Learned estimates of DFT results for real and hypothetical materials (not calculations)

formula; symmetry; system; functional; migration energy [eV]
NbKS₅; #14; Nb vacancy (V_Nb) diffusion, ion charge: 2, path: the easiest; ML-r2SCAN+rVV10 on a learned potential's paths; 1.7